Surrogate-model predictions (not calculations).

Compound & Functional & Remark & Result \\
\hline
β-AlIn$_{0.5}$Ga$_{0.5}$O$_3$/β-AlGaO$_3$ heterostructure, strained to β-Al$_{0.5}$Ga$_{1.5}$O$_3$ (001) & an ML model of a dielectric-dependent hybrid+SOC & this method failed a lab check & valence band offset ΔE$_v$ (positive if lower in β-AlGaO$_3$) 0.3 eV \\
KTaO$_3$/Ba$_{0.5}$Sr$_{0.5}$HfO$_3$ heterostructure, strained to KTaO$_3$ (001) & an ML model of a dielectric-dependent hybrid+SOC & this method failed a lab check & valence band offset ΔE$_v$ (positive if lower in Ba$_{0.5}$Sr$_{0.5}$HfO$_3$) 0.1 eV \\
K$_{0.5}$Na$_{0.5}$NbO$_3$/PbTi$_{0.25}$Ge$_{0.75}$O$_3$ heterostructure, strained to CaZr$_{0.5}$Ge$_{0.5}$O$_3$ (001) & an ML model of a dielectric-dependent hybrid+SOC & this method failed a lab check & valence band offset ΔE$_v$ (positive if lower in PbTi$_{0.25}$Ge$_{0.75}$O$_3$) -1.0 eV \\
La$_{0.5}$Y$_{0.5}$Al$_{0.5}$In$_{0.5}$O$_3$/NaSbO$_3$ heterostructure, strained to LaGaO$_3$ (001) & an ML model of a dielectric-dependent hybrid+SOC & this method failed a lab check & valence band offset ΔE$_v$ (positive if lower in NaSbO$_3$) 0.6 eV \\
β-(Al$_{0.75}$Ga$_{0.25}$)$_2$O$_3$/β-AlIn$_{0.25}$Ga$_{0.75}$O$_3$ heterostructure, strained to β-Al$_{0.5}$Ga$_{1.5}$O$_3$ (001) & an ML model of a dielectric-dependent hybrid+SOC & this method failed a lab check & valence band offset ΔE$_v$ (positive if lower in β-AlIn$_{0.25}$Ga$_{0.75}$O$_3$) -0.2 eV \\
LaScO$_3$/La$_{0.5}$Y$_{0.5}$Al$_{0.25}$Sc$_{0.75}$O$_3$ heterostructure, strained to PrScO$_3$ (001) & an ML model of a dielectric-dependent hybrid+SOC & this method failed a lab check & valence band offset ΔE$_v$ (positive if lower in La$_{0.5}$Y$_{0.5}$Al$_{0.25}$Sc$_{0.75}$O$_3$) 0.0 eV \\
PbHfO3/YSc0.25In0.75O3 on NdScO3(001) & an ML model of a dielectric-dependent hybrid+SOC & this method failed a lab check & valence band offset ΔE$_v$ (positive if lower in YSc$_{0.25}$In$_{0.75}$O$_3$) 0.7 eV \\
Ba$_{0.5}$Pb$_{0.5}$Zr$_{0.5}$Sn$_{0.5}$O$_3$/LaLuO$_3$ heterostructure, strained to K$_{0.5}$Na$_{0.5}$TaO$_3$ (001) & an ML model of a dielectric-dependent hybrid+SOC & this method failed a lab check & valence band offset ΔE$_v$ (positive if lower in LaLuO$_3$) -0.3 eV \\
AgNbO$_3$/Ca$_{0.5}$Pb$_{0.5}$TiO$_3$ heterostructure, strained to BiScO$_3$ (001) & an ML model of a dielectric-dependent hybrid+SOC & this method failed a lab check & valence band offset ΔE$_v$ (positive if lower in Ca$_{0.5}$Pb$_{0.5}$TiO$_3$) -0.4 eV \\
K0.5Na0.5TaO3/Ba0.5Sr0.5TiO3 on NaNbO3(001) & an ML model of a dielectric-dependent hybrid+SOC & this method failed a lab check & valence band offset ΔE$_v$ (positive if lower in Ba$_{0.5}$Sr$_{0.5}$TiO$_3$) -0.6 eV \\
SrHfO3/Ba0.5Pb0.5HfO3 on SrZrO3(001) & an ML model of a dielectric-dependent hybrid+SOC & this method failed a lab check & valence band offset ΔE$_v$ (positive if lower in Ba$_{0.5}$Pb$_{0.5}$HfO$_3$) -0.9 eV \\
PbSnO3/LaAlO3 on SrSnO3(001) & an ML model of a dielectric-dependent hybrid+SOC & this method failed a lab check & valence band offset ΔE$_v$ (positive if lower in LaAlO$_3$) 0.5 eV \\
β-Al1.25In0.5Ga0.25O3/β-Al1.5In0.25Ga0.25O3 on β-Al0.75Ga1.25O3(001) & an ML model of a dielectric-dependent hybrid+SOC & this method failed a lab check & valence band offset ΔE$_v$ (positive if lower in β-Al$_{1.5}$In$_{0.25}$Ga$_{0.25}$O$_3$) 0.2 eV \\
PbSnO$_3$/CaTiO$_3$ heterostructure, strained to CaZr$_{0.75}$Ti$_{0.25}$O$_3$ (001) & an ML model of a dielectric-dependent hybrid+SOC & this method failed a lab check & valence band offset ΔE$_v$ (positive if lower in CaTiO$_3$) 0.5 eV \\
La0.5Y0.5Al0.25Sc0.75O3/KTaO3 on PbSn0.5Ti0.5O3(001) & an ML model of a dielectric-dependent hybrid+SOC & this method failed a lab check & valence band offset ΔE$_v$ (positive if lower in KTaO$_3$) 0.0 eV \\
β-(Al$_{0.125}$Ga$_{0.875}$)$_2$O$_3$/β-Al$_{1.25}$In$_{0.25}$Ga$_{0.5}$O$_3$ heterostructure, strained to β-Al$_{0.25}$In$_{0.5}$Ga$_{1.25}$O$_3$ (−201) & an ML model of a dielectric-dependent hybrid+SOC & this method failed a lab check & valence band offset ΔE$_v$ (positive if lower in β-Al$_{1.25}$In$_{0.25}$Ga$_{0.5}$O$_3$) 0.2 eV \\
LaScO$_3$/PbHf$_{0.75}$Ti$_{0.25}$O$_3$ heterostructure, strained to LaIn$_{0.5}$Lu$_{0.5}$O$_3$ (001) & an ML model of a dielectric-dependent hybrid+SOC & this method failed a lab check & valence band offset ΔE$_v$ (positive if lower in PbHf$_{0.75}$Ti$_{0.25}$O$_3$) -0.8 eV \\
β-Al$_{0.75}$In$_{0.25}$GaO$_3$/β-Al$_{1.25}$In$_{0.5}$Ga$_{0.25}$O$_3$ heterostructure, strained to β-Al$_{1.25}$Ga$_{0.75}$O$_3$ (001) & an ML model of a dielectric-dependent hybrid+SOC & this method failed a lab check & valence band offset ΔE$_v$ (positive if lower in β-Al$_{1.25}$In$_{0.5}$Ga$_{0.25}$O$_3$) 0.0 eV \\
β-Ga$_2$O$_3$/β-AlGaO$_3$ heterostructure, strained to β-InGaO$_3$ (−201) & an ML model of a dielectric-dependent hybrid+SOC & this method failed a lab check & valence band offset ΔE$_v$ (positive if lower in β-AlGaO$_3$) 0.1 eV \\
Ba$_{0.5}$Sr$_{0.5}$HfO$_3$/BaSnO$_3$ heterostructure, strained to La$_{0.5}$Bi$_{0.5}$In$_{0.5}$Y$_{0.5}$O$_3$ (001) & an ML model of a dielectric-dependent hybrid+SOC & this method failed a lab check & valence band offset ΔE$_v$ (positive if lower in BaSnO$_3$) 0.0 eV \\
SrHf$_{0.25}$Ti$_{0.75}$O$_3$/BaTiO$_3$ heterostructure, strained to KTaO$_3$ (001) & an ML model of a dielectric-dependent hybrid+SOC & this method failed a lab check & valence band offset ΔE$_v$ (positive if lower in BaTiO$_3$) -0.3 eV \\
β-Al$_{1.25}$In$_{0.5}$Ga$_{0.25}$O$_3$/β-AlIn$_{0.5}$Ga$_{0.5}$O$_3$ heterostructure, strained to β-In$_{0.25}$Ga$_{1.75}$O$_3$ (010) & an ML model of a dielectric-dependent hybrid+SOC & this method failed a lab check & valence band offset ΔE$_v$ (positive if lower in β-AlIn$_{0.5}$Ga$_{0.5}$O$_3$) -0.1 eV \\
Ba$_{0.5}$Ca$_{0.5}$TiO$_3$/SrSnO$_3$ heterostructure, strained to KTa$_{0.5}$Nb$_{0.5}$O$_3$ (001) & an ML model of a dielectric-dependent hybrid+SOC & this method failed a lab check & valence band offset ΔE$_v$ (positive if lower in SrSnO$_3$) 0.9 eV \\
Ba0.5Ca0.5Hf0.25Sn0.75O3/K0.5Na0.5Ta0.75Nb0.25O3 on SrTiO3(001) & an ML model of a dielectric-dependent hybrid+SOC & this method failed a lab check & valence band offset ΔE$_v$ (positive if lower in K$_{0.5}$Na$_{0.5}$Ta$_{0.75}$Nb$_{0.25}$O$_3$) -0.4 eV \\
NaSbO$_3$/KSbO$_3$ heterostructure, strained to SrZrO$_3$ (001) & an ML model of a dielectric-dependent hybrid+SOC & this method failed a lab check & valence band offset ΔE$_v$ (positive if lower in KSbO$_3$) -0.2 eV \\
β-Al$_{0.5}$In$_{0.5}$GaO$_3$/β-(Al$_{0.75}$In$_{0.25}$)$_2$O$_3$ heterostructure, strained to β-Al$_{1.25}$In$_{0.25}$Ga$_{0.5}$O$_3$ (010) & an ML model of a dielectric-dependent hybrid+SOC & this method failed a lab check & valence band offset ΔE$_v$ (positive if lower in β-Al$_{1.5}$In$_{0.5}$O$_3$) 0.5 eV \\
β-(In$_{0.125}$Ga$_{0.875}$)$_2$O$_3$/β-Al$_{1.25}$In$_{0.5}$Ga$_{0.25}$O$_3$ heterostructure, strained to β-Al$_{0.5}$Ga$_{1.5}$O$_3$ (−201) & an ML model of a dielectric-dependent hybrid+SOC & this method failed a lab check & valence band offset ΔE$_v$ (positive if lower in β-Al$_{1.25}$In$_{0.5}$Ga$_{0.25}$O$_3$) 0.0 eV \\
SrZr$_{0.25}$Sn$_{0.75}$O$_3$/SrHfS$_3$ heterostructure, strained to SrTiO$_3$ (001) & an ML model of a dielectric-dependent hybrid+SOC & this method failed a lab check & valence band offset ΔE$_v$ (positive if lower in SrHfS$_3$) -0.4 eV \\
KTaO$_3$/BiGa$_{0.5}$Lu$_{0.5}$O$_3$ heterostructure, strained to KTaO$_3$ (001) & an ML model of a dielectric-dependent hybrid+SOC & this method failed a lab check & valence band offset ΔE$_v$ (positive if lower in BiGa$_{0.5}$Lu$_{0.5}$O$_3$) -1.0 eV \\
β-Al$_{0.25}$In$_{0.25}$Ga$_{1.5}$O$_3$/β-(Al$_{0.375}$Ga$_{0.625}$)$_2$O$_3$ heterostructure, strained to β-Al$_{1.25}$In$_{0.25}$Ga$_{0.5}$O$_3$ (001) & an ML model of a dielectric-dependent hybrid+SOC & this method failed a lab check & valence band offset ΔE$_v$ (positive if lower in β-Al$_{0.75}$Ga$_{1.25}$O$_3$) 0.1 eV \\
β-Ga2O3/β-In0.5Ga1.5O3 on β-AlGaO3(−201) & an ML model of a dielectric-dependent hybrid+SOC & this method failed a lab check & valence band offset ΔE$_v$ (positive if lower in β-In$_{0.5}$Ga$_{1.5}$O$_3$) -0.4 eV \\
La0.5Bi0.5Sc0.25Lu0.75O3/LaGa0.5Sc0.5O3 on KNbO3(001) & an ML model of a dielectric-dependent hybrid+SOC & this method failed a lab check & valence band offset ΔE$_v$ (positive if lower in LaGa$_{0.5}$Sc$_{0.5}$O$_3$) 1.0 eV \\